Surrogate-model predictions

estimated HSE06 hybrid DFT predicts that Hf on Y's site next to W on Y's site in cubic Y2O3 in Ia-3 has a binding energy E_b (Hf_Y^+ + W_Y^+ -> (Hf_Y–W_Y)^2+, energy released on pairing) of -0.04 eV.
surrogate HSE06 hybrid DFT gives an interstitial hydrogen atom paired with a niobium-for-silicon substitution in α-quartz silica in P3221, #154 a binding energy E_b (Nb_Si^0 + H_i^- -> (Nb_Si–H_i)^-, energy released on pairing) of 1.2 eV.
ML-predicted HSE06 hybrid DFT predicts that interstitial oxygen paired with a lutetium-for-hafnium substitution in monoclinic hafnia in P21/c, #14 has a binding energy E_b (Fermi energy at the conduction band edge, energy released on pairing) of -0.13 eV.
ML-predicted HSE06 hybrid DFT predicts that Fe migration by the interstitial mechanism in InGaZnO4 in P2/m (ordered crystalline, charge 0) has a migration barrier of 0.51 eV.
ML-predicted HSE06 hybrid DFT predicts that an interstitial lithium atom paired with substitutional bromine in diamond-cubic germanium in Fd-3m, #227 has a binding energy E_b (Br_Ge^0 + Li_i^+ + e⁻ -> (Br_Ge–Li_i)^0, energy released on pairing) of 0.69 eV.
ML-predicted HSE06 hybrid DFT gives an interstitial fluorine atom paired with a beryllium-for-hafnium substitution in zircon-type hafnium silicate a binding energy E_b (Fermi energy at the conduction band edge, energy released on pairing) of -0.66 eV.
estimated HSE06 hybrid DFT predicts that an interstitial lithium atom paired with an aluminum-for-germanium substitution in argutite (germania) has a binding energy E_b (neutral defects, energy released on pairing) of 4.02 eV.
ML-estimated HSE06 hybrid DFT predicts that a tungsten-for-gallium substitution paired with an iron-for-gallium substitution in alpha-gallium nitride (remark: shallow levels aren't counted) has a (2+/+) thermodynamic transition level above the valence band edge of 1.84 eV.
surrogate HSE06 hybrid DFT gives an interstitial hydrogen atom paired with a titanium-for-gallium substitution in zinc-blende gallium arsenide in F-43m, #216 a binding energy E_b (Ti_Ga^+ + H_i^- -> (Ti_Ga–H_i)^0, energy released on pairing) of 1.02 eV.
ML-estimated HSE06 hybrid DFT predicts that a missing tin atom paired with a silicon-for-tin substitution in tetragonal rutile tin dioxide has a binding energy E_b (Si_Sn^0 + v_Sn^4- -> (Si_Sn–v_Sn)^4-, energy released on pairing) of 0.82 eV.
estimated HSE06 hybrid DFT gives substitutional silicon paired with substitutional nitrogen in carbon in Fd-3m, #227 a binding energy E_b (N_C^+ + Si_C^0 -> (N_C–Si_C)^+, energy released on pairing) of 1.14 eV.
ML-HSE06 hybrid DFT predicts that C migration by the vacancy mechanism in Sc2O3 in Ia-3 (bixbyite, on O's site, paired with a vacancy of O, charge +2) has a migration barrier of 2.04 eV.
ML-predicted HSE06 hybrid DFT predicts that an interstitial fluorine atom paired with substitutional lanthanum in diamond cubic silicon (remark: shallow levels aren't counted) has a (2+/+) thermodynamic transition level below the conduction band edge of 0.79 eV.
ML-HSE06 hybrid DFT gives an interstitial vanadium atom paired with a molybdenum-for-indium substitution in bixbyite indium(III) oxide in Ia-3, #206 (remark: shallow levels aren't counted) a (2+/+) thermodynamic transition level above the valence band edge of 2.29 eV.
ML-estimated HSE06 hybrid DFT gives a magnesium-for-zirconium substitution paired with an indium-for-zirconium substitution in monoclinic zirconium dioxide (remark: shallow levels aren't counted) an acceptor ionization energy (0/-) of 1.01 eV.
estimated HSE06 hybrid DFT gives a tin-for-aluminum substitution paired with a nickel-for-aluminum substitution in theta-aluminum oxide a binding energy E_b (Ni_Al^+ + Sn_Al^+ -> (Ni_Al–Sn_Al)^2+, energy released on pairing) of -0.57 eV.
ML-HSE06 hybrid DFT gives a missing silicon atom paired with an arsenic-for-silicon substitution in beta-silicon nitride in P63/m, #176 (remark: shallow levels aren't counted) a (-/2-) thermodynamic transition level above the valence band edge of 2.69 eV.
surrogate r2SCAN meta-GGA predicts that interstitial sulfur (S_i) diffusion in zircon-type ZrSiO4 (q=-2) has a migration barrier of 0.35 eV.
ML-estimated r2SCAN meta-GGA gives interstitial sulfur (S_i) diffusion in zinc-blende aluminum arsenide (q=-2) a migration barrier of 1.41 eV.
ML-HSE06 hybrid DFT predicts that an interstitial hydrogen atom paired with a carbon-for-tellurium substitution in zinc-blende ZnTe has a binding energy E_b (Fermi energy at the conduction band edge, energy released on pairing) of -0.08 eV.
estimated HSE06 hybrid DFT gives I on O's site next to Li on Ga's site in β-Ga2O3 in C2/m (remark: shallow levels aren't counted) a (+/-) thermodynamic transition level above the valence band edge of 2 eV.
ML-predicted HSE06 hybrid DFT gives an interstitial chlorine atom paired with a chlorine-for-nitrogen substitution in h-boron nitride a binding energy E_b (Cl_N^+ + Cl_i^- -> (Cl_N–Cl_i)^0, energy released on pairing) of 2.47 eV.
ML-estimated r2SCAN meta-GGA predicts that diffusion of zinc-site tin via zinc vacancies in zinc-blende ZnSe (q=-2) has a migration barrier of 1.58 eV.
estimated HSE06 hybrid DFT predicts that Nb on W's site next to Zr on W's site in 2H-WS2 in P63/mmc has a binding energy E_b (Nb_W^- + Zr_W^2- -> (Nb_W–Zr_W)^3-, energy released on pairing) of -1.13 eV.
estimated r2SCAN meta-GGA predicts that Mn migration by the interstitial mechanism in SiC in P63mc (4H, charge +1) has a migration barrier of 3.29 eV.
ML-HSE06 hybrid DFT predicts that Ca on Ti's site next to a vacancy of Ti in anatase TiO2 in I41/amd (remark: shallow levels aren't counted) has a (2-/6-) thermodynamic transition level above the valence band edge of 2.09 eV.
ML-predicted HSE06 hybrid DFT predicts that vanadium migration by the interstitial mechanism in AlN in P63mc (wurtzite, charge +3) has a migration barrier of 2.1 eV.
ML-estimated r2SCAN meta-GGA predicts that vanadium migration by the interstitial mechanism in BAs in F-43m (zinc-blende, charge +3) has a migration barrier of 2.31 eV.
estimated HSE06 hybrid DFT gives a phosphorus-for-molybdenum substitution paired with a beryllium-for-molybdenum substitution in 2H-molybdenum disulphide in P63/mmc, #194 a binding energy E_b (neutral defects, energy released on pairing) of 0.68 eV.
ML-estimated HSE06 hybrid DFT predicts that a missing oxygen atom paired with a beryllium-for-titanium substitution in tetragonal STO has a binding energy E_b (neutral defects, energy released on pairing) of 5.69 eV.
ML-estimated r2SCAN meta-GGA predicts that interstitial nitrogen (N_i) diffusion in zinc-blende cadmium telluride (q=+1) has a migration barrier of 0.85 eV.
ML-predicted HSE06 hybrid DFT gives an antimony-for-zinc substitution paired with a carbon-for-oxygen substitution in wurtzite zinc oxide (remark: shallow levels aren't counted) a donor ionization energy (+/0) of 0.39 eV.